PtSn11O24 [Pmmm, no. 47] (at 300 K) was studied in ML-DFT (r2SCAN), where its lattice contribution to the thermal conductivity equals 29.8 W m-1 K-1.
Within ML-r2SCAN+U, BaO2 [I4/m] (at 300 K) is found to have a lattice contribution to the thermal conductivity of 2.44 W m-1 K-1.
GeSi2S6 [C2/c] (at 300 K) was studied in ML-DFT (r2SCAN), where its lattice contribution to the thermal conductivity equals 3.23 W m-1 K-1.
Within ML-DFT (r2SCAN), pyrochlore Lu2Pt2O7 (at 300 K) is found to have a lattice contribution to the thermal conductivity of 14.6 W m-1 K-1.
NaNbO3 (sodium niobate) [R3c, no. 161] (at 300 K) was studied in ML-DFT (r2SCAN), where its lattice contribution to the thermal conductivity equals 4.0 W m-1 K-1.
Within ML-DFT (r2SCAN), La3AlVSe7 [P63] (at 300 K) is found to have a lattice contribution to the thermal conductivity of 1.39 W m-1 K-1.
Within ML-r2SCAN+rVV10, GaAsS4 [I-4, no. 82] (at 300 K) is found to have a lattice contribution to the thermal conductivity of 5.4 W m-1 K-1.
Within ML-DFT (r2SCAN), BiScS3 [R3c, no. 161] (at 300 K) is found to have a lattice contribution to the thermal conductivity of 2.07 W m-1 K-1.
CaGa2SiN4 [I-42m] (at 300 K) was studied in ML-DFT (r2SCAN), where its lattice contribution to the thermal conductivity equals 22.8 W m-1 K-1.
Within ML-DFT (r2SCAN), CaCrH5 [Pmc2_1, no. 26] (at 300 K) is found to have a lattice contribution to the thermal conductivity of 6.6 W m-1 K-1.
Ba2(AsO4)F [Pnnm] (at 300 K) was studied in ML-DFT (r2SCAN), where its lattice contribution to the thermal conductivity equals 1.25 W m-1 K-1.
Within ML-DFT (r2SCAN), CuAl3As2Se2 [I213] (at 300 K) is found to have a lattice contribution to the thermal conductivity of 9.0 W m-1 K-1.
Ba4Ge6WN12 [Imm2] (at 300 K) was studied in ML-DFT (r2SCAN), where its lattice contribution to the thermal conductivity equals 2.82 W m-1 K-1.
Within ML-r2SCAN+U, VCo2W2Se6NO14 [C2, no. 5] (at 300 K) is found to have a lattice contribution to the thermal conductivity of 1.89 W m-1 K-1.
Within ML-DFT (r2SCAN), Cs2Gd4Cu4S9 [C2/m, no. 12] (at 300 K) is found to have a lattice contribution to the thermal conductivity of 1.25 W m-1 K-1.
Within ML-r2SCAN+rVV10, BaAs [P-62m, no. 189] (at 300 K) is found to have a lattice contribution to the thermal conductivity of 2.27 W m-1 K-1.
Within ML-DFT (r2SCAN), Ca2ZrSnO6 [R3] (at 300 K) is found to have a lattice contribution to the thermal conductivity of 7.7 W m-1 K-1.
Within ML-DFT (r2SCAN), CuFe2TlS4 [I-42m, no. 121] (at 300 K) is found to have a lattice contribution to the thermal conductivity of 1.96 W m-1 K-1.
GeTe (germanium telluride) [Pnma, no. 62] (at 300 K) was studied in ML-r2SCAN+rVV10, where its lattice contribution to the thermal conductivity equals 3.32 W m-1 K-1.
Within ML-r2SCAN+U+rVV10, NiFe2Cl6 [P2_1/m, no. 11] (at 300 K) is found to have a lattice contribution to the thermal conductivity of 2.80 W m-1 K-1.
BaSr5Te6 [C2/m, no. 12] (at 300 K) was studied in ML-r2SCAN+rVV10, where its lattice contribution to the thermal conductivity equals 6.5 W m-1 K-1.
Within ML-r2SCAN+U, Gd2MoO5 [C2/m, no. 12] (at 300 K) is found to have a lattice contribution to the thermal conductivity of 6.0 W m-1 K-1.
NaTl3Cu4Te2O12 [C2/m, no. 12] (at 300 K) was studied in ML-DFT (r2SCAN), where its lattice contribution to the thermal conductivity equals 0.87 W m-1 K-1.
Ca3BiN [P63/mmc] (at 300 K) was studied in ML-r2SCAN+rVV10, where its lattice contribution to the thermal conductivity equals 5.4 W m-1 K-1.
Within ML-r2SCAN+rVV10, NaBaTaSe4 [P2_1/m, no. 11] (at 300 K) is found to have a lattice contribution to the thermal conductivity of 0.47 W m-1 K-1.
BaAlVO5 [P3_221, no. 154] (at 300 K) was studied in ML-DFT (r2SCAN), where its lattice contribution to the thermal conductivity equals 1.86 W m-1 K-1.
Ba2NaYCd2Te6Se2 [P-1, no. 2] (at 300 K) was studied in ML-r2SCAN+rVV10, where its lattice contribution to the thermal conductivity equals 0.66 W m-1 K-1.
Within ML-DFT (r2SCAN), Cs2SrP4O12 [I-4, no. 82] (at 300 K) is found to have a lattice contribution to the thermal conductivity of 0.85 W m-1 K-1.
ordered Cd0.5Mg0.5Se [I-42d, no. 122] (at 300 K) was studied in ML-DFT (r2SCAN), where its lattice contribution to the thermal conductivity equals 5.3 W m-1 K-1.
Within ML-DFT (r2SCAN), Sr5Au2O8 [I4/mmm, no. 139] (at 300 K) is found to have a lattice contribution to the thermal conductivity of 4.8 W m-1 K-1.
Within ML-DFT (r2SCAN), LaBiOS2 [C2/m, no. 12] (at 300 K) is found to have a lattice contribution to the thermal conductivity of 2.20 W m-1 K-1.
Within ML-r2SCAN+rVV10, PtTeSeS2 [P21] (at 300 K) is found to have a lattice contribution to the thermal conductivity of 3.8 W m-1 K-1.